Values estimated by a neural network for real and hypothetical materials:

formula & space group & case & method & remark & result \\
\hline
Ac₃I₁₀IrY₃ & R3̄c, rhombohedral & - & ML-HSE & - & estimated VBM–CBM gap 0.36 eV \\
a-Hf₀.₅₃Y₀.₄₇O₁.₂₁₉N₀.₃₆₄ & - & - & ML-r²SCAN+rVV10 & a learned potential made the glass & ΔE_form -3.30 eV per atom \\
F₂HK & I4/mcm, tetragonal & calcium dopant on a potassium site & ML-r²SCAN with HSE06 band edges & further charges may be stable & charge-state transition level (0/+) referenced to the VBM 8.37 eV \\
Al(001) on SiO2(110) (rutile structure) & - & - & ML-r²SCAN+rVV10 with HSE06 band edges & - & φ_Bn 3.14 eV \\
Ga₂P₄Sr₃ & Pnnm, orthorhombic & - & ML-r²SCAN & - & effective mass of a hole (m*_h) 0.48 mₑ \\
N₄Pt₃ & P6₃/m, hexagonal & temperature: 300 & ML-r²SCAN & - & Tr(κ_L)/3 of the isotopically pure material at room temperature (BTE, r2SCAN functional) 76 W/(m K) \\
CuV(SiO4)2 & P21/m & - & ML-r²SCAN and HSE06 & - & ε_∞ 4.35 \\
Ba₂GaIn₂O₈Y & Cm, monoclinic & - & ML-HSE & - & estimated VBM–CBM gap 3.38 eV \\
tetragonal RbAlF₄(100)/tetragonal ZnGeAs₂(101) interface & - & - & ML-r²SCAN+rVV10 with HSE06 band edges & - & valence-band edge of RbAlF₄ above that of ZnGeAs₂ -5.53 eV \\
amorphous B0.6P0.4O1.9 on monolayer WS2 & - & - & ML-r²SCAN with hybrid band edges & a learned potential made the glass; this method failed a lab check & CBO (B₀.₆P₀.₄O₁.₉ minus WS₂) 3.03 eV \\
a-Fe₃₅Mg₁₆Nb₅P₄₄ & - & - & ML-r²SCAN & a learned potential made the glass & ΔE_form -0.30 eV per atom \\
Co₄Hf₃Rh & R3̄m, rhombohedral & - & ML-r²SCAN & - & shear elastic modulus 78 GPa \\
ZnGa3Al & P-1 & - & ML-r²SCAN, quasi-harmonic to first order & - & α_V/3 at room temperature (r2SCAN) 22.5 ppm/K \\
B₂BaO₄ & Cm, monoclinic & - & ML-r²SCANh & without LO-TO splitting & highest phonon wavenumber at q = 0 (without LO–TO splitting) 1492 cm-1 \\
C₂Hf₄PSn & P6̄m2, hexagonal & - & ML-r²SCAN & - & ω_p 3.99 eV \\
PaNi2Ir3 & P6/mmm & (30-31) surface & ML-r²SCAN & - & electron work function 4.52 eV \\
AlMgScSe₅Zn & R3m, rhombohedral & - & ML-r²SCAN+rVV10 & - & bulk elastic modulus 57 GPa \\
GeIrLaP & P4/nmm, tetragonal & - & ML-r²SCAN & - & enthalpy of formation -1.05 eV per atom \\
NaGd5O8 & F-43m & - & ML-HSE & - & ε_∞ 3.55 \\
FeO₅Zr₂ & P1̄, triclinic & - & ML-r²SCAN+U and HSE06 & - & ε(0) 19.3 \\
Fr2SnBi2 & Ibam & at 300 K & ML-r²SCAN+rVV10 & - & lattice thermal conductivity without isotope scattering 0.42 W/(m K) \\
Ag₂CdGeO₄ & Pc, monoclinic & (010) surface plane & ML-r²SCAN & - & E_vac − E_VBM 5.77 eV \\
OsRe₃YZr & P6₃mc, hexagonal & Re and Os on each other's sites, charge: 0 & ML-r²SCAN & - & antisite pair formation energy (nearby sites) -0.02 eV \\
SrCoIrSb2 & I-4m2 & - & ML-r²SCAN & - & ω_p 3.10 eV \\
NiGa contact to CdZnTe₂(110) & - & - & ML-r²SCAN & - & specific interfacial energy 0.99 J/m2 \\
amorphous Zn79Zr12Ga9 oxide & - & - & ML-r²SCAN+rVV10 & a learned potential made the glass & mass density 5.49 g/cc \\
Fe₇₅Si₁₃B₁₂ metallic glass & - & - & ML-r²SCAN & a learned potential made the glass & ΔE_form -0.03 eV per atom \\
Au₂Mg₃ & R3̄, rhombohedral & neutral magnesium monovacancy, Mg-rich & ML-r²SCAN & - & defect formation energy 1.29 eV \\
CCdTa₂ & P3̄c1, trigonal & - & ML-r²SCAN & - & bulk elastic modulus 175 GPa \\
Ca₂O₁₀ScSi₂Ta & P1̄, triclinic & - & ML-HSE & - & ε_∞ 3.32 \\
AsSe & P1, triclinic & vacancy-mediated arsenic self-diffusion, path: the easiest & ML-r²SCAN on a learned potential's paths & - & E_mig 0.65 eV \\
Ti₂Ga₃ contact to GaSb(001) & - & - & ML-r²SCAN & - & specific interfacial energy 1.00 J/m2 \\